Values estimated by a neural network for known or invented materials

With ML-r2SCAN+U, we obtain for LiCrSiO4 [Imma] a predicted energy band gap of 3.61 eV.